Estimates for ideal, clean interfaces

Task: estimate the ML-r2SCAN+rVV10 result for hexagonal erbium(0001) deposited on hexagonal V2GaC(0001).
Answer: work per unit area to separate the interface into two free surfaces 3.63 J/m2

Q: What does ML-r2SCAN+rVV10 give for Ce(001) on Si-ended Ti3SiC2(0001) (312 MAX structure) (remark: this method has passed no lab check, and failed one on pairs that react)?
A: The reversible work per unit area to separate the interface into two free surfaces is 3.42 J/m2.

Q: What does ML-r2SCAN+rVV10 give for P-3m1 Hf2N2S(0001) on Fm-3m PbSe(100)?
A: The work per unit area to separate the interface into two free surfaces is 0.66 J/m2.

Task: estimate the ML-r2SCAN+rVV10 result for tetragonal hafnium oxide (001) deposited on orthorhombic LaAsTe(001).
Answer: work per unit area to separate the interface into two free surfaces 0.87 J/m2

Task: estimate the ML-r2SCAN+rVV10 result for R32 Ni3S2(10-11) on R-3m LiPb(01-12).
Answer: work per unit area to separate the interface into two free surfaces 1 J/m2

Q: What does ML-r2SCAN+rVV10 give for orthorhombic YGe3(001) deposited on tetragonal Y2BiO2(101)?
A: The work per unit area to separate the interface into two free surfaces is 1.13 J/m2.

Q: What does ML-r2SCAN+rVV10 give for cubic ThRh3(100) deposited on indium monoselenide (0001) [P63/mmc] (remark: this method failed a lab check: work of separation)?
A: The work per unit area to separate the interface into two free surfaces is 2 J/m2.

Task: estimate the ML-r2SCAN+rVV10 result for P4/nmm ZrS(001) on Fd-3m ZnAl2O4(100) (remark: this method failed a lab check: work of separation).
Answer: work per unit area to separate the interface into two free surfaces 1.39 J/m2